| formula | space group | case | functional | result |
|---|---|---|---|---|
| Co₆Sb₂B | Fm-3m | (100) surface | ML-r2SCAN | energy of adsorption of OH (r²SCAN meta-GGA) -0.5 eV |
| CoPt₂ | P-3m1 | (01-12) surface | ML-RPBE | H adsorption energy (RPBE) -0.3 eV |
| GaTi₃N₂ | P6₃/mmc | (10-10) surface | ML-RPBE | Cl adsorption energy (RPBE) -1.8 eV |
| InPO₃ | R-3 | (0001) surface | ML-RPBE | N adsorption energy (RPBE) 2.2 eV |
| La₈Ge₅Si | I-4 | (101) surface | ML-RPBE | CO adsorption energy using the revised PBE functional of Hammer, Hansen and Nørskov -1.7 eV |
| MgRh4Al3 | P4/mmm | (110) surface | ML-r2SCAN | adsorption energy E_ads of O at the r2SCAN level -0.6 eV |
| TiScC₂ | R-3m | (10-14) surface | ML-r2SCAN | adsorption energy E_ads of H at the r2SCAN level -1.6 eV |
| Sc₆Mn₂Al₄Sn | P1 | (10-1) surface | ML-r2SCAN | energy of adsorption of OOH (r²SCAN meta-GGA) 1.3 eV |
| Ni7Sr4Pt | P4/nmm | (110) surface | an ML model of the study of adsorption in HSE06+D4 (starting from r2SCAN's structures) | CO adsorption energy (HSE06+D4) -2.5 eV |
| Ti₃O₄ | Cmmm | (010) surface | ML-RPBE | COOH adsorption energy using the revised PBE functional of Hammer, Hansen and Nørskov -0.9 eV |
| Ca₅Sc₄Ga₅Sn₂Pb | P-6m2 | (0001) surface | an ML model of the study of adsorption in HSE06+D4 (starting from r2SCAN's structures) | S* adsorption energy ΔE_ads (hybrid DFT, HSE06+D4) -2.8 eV |
| MgCoNiSn | F-43m | (100) surface | ML-r2SCAN | energy of adsorption of CH₃ (r²SCAN meta-GGA) 0.2 eV |
| Ba21OSe6S8F12 | P31m | (0001) surface | ML-RPBE | OH adsorption energy using the revised PBE functional of Hammer, Hansen and Nørskov 0.4 eV |
| Er₃GeC | Pnma | (011) surface | an ML model of the study of adsorption in HSE06 (starting from r2SCAN's structures) | ΔE_S* (HSE06) -3.6 eV |
| Mg₁₂Zn₇Al₂ | P3 | (01-11) surface | ML-RPBE | C adsorption energy (RPBE) 2.9 eV |
| Pd₃AuO | Pm-3m | (100) surface | ML-r2SCAN | adsorption energy E_ads of F at the r2SCAN level 0.2 eV |
| NiPdRhS4 | Imma | (112) surface | ML-r2SCAN | energy of adsorption of COOH (r²SCAN meta-GGA) -1.1 eV |
| SrGaO | P2₁/m | (10-2) surface | ML-RPBE | CO adsorption energy using the revised PBE functional of Hammer, Hansen and Nørskov -0.4 eV |
| Na4PbGe2Te6 | C2 | (20-1) surface | ML-r2SCAN | adsorption energy E_ads of H at the r2SCAN level 0.8 eV |
| Na₃B₄C₄ | P-6m2 | (20-21) surface | ML-BEEF-vdW, on RPBE's structures | CO adsorption energy (BEEF-vdW) -1.5 eV |
| Sc₂RhAgSb₂ | P-4m2 | (001) surface | ML-RPBE | H adsorption energy (RPBE) 0.2 eV |
| Nb₂NiMo₂ | C2/m | (001) surface | ML-RPBE | H adsorption energy (RPBE) -0.7 eV |
| ScCo₈ | I4/mmm | (211) surface | ML-RPBE | O adsorption energy (RPBE) -1.3 eV |
| Fe6GeB2 | C2/m | (131) surface | ML-r2SCAN | adsorption energy E_ads of H at the r2SCAN level -0.7 eV |
| PrRh2In4 | P42/mnm | (110) surface | ML-RPBE | N adsorption energy (RPBE) 0.2 eV |
| V₂CrSnO₆ | C2/c | (110) surface | ML-RPBE | C adsorption energy (RPBE) 3.8 eV |
| MgCoNi | Amm2 | (001) surface | ML-r2SCAN | energy of adsorption of CH₃ (r²SCAN meta-GGA) 0.2 eV |
| Ba₆As₃S | P2₁/c | (100) surface | ML-r2SCAN | adsorption energy E_ads of H at the r2SCAN level -0.8 eV |
| CaPd₁₀P₆ | Pnma | (110) surface | ML-r2SCAN | adsorption energy E_ads of O at the r2SCAN level -0.5 eV |
| V₂Mn₃Si | Cmmm | (201) surface | an ML model of the study of adsorption in HSE06 (starting from r2SCAN's structures) | HSE06 adsorption energy of NH₃ -1.2 eV |
| Ca₃YAl₈ZnAu | P4/mmm | (111) surface | an ML model of the study of adsorption in HSE06+D4 (starting from r2SCAN's structures) | COOH adsorption energy (HSE06+D4) -2.0 eV |
| Au₃Se | Cmcm | (112) surface | an ML model of the study of adsorption in HSE06 (starting from r2SCAN's structures) | ΔE_C* (HSE06) 4.2 eV |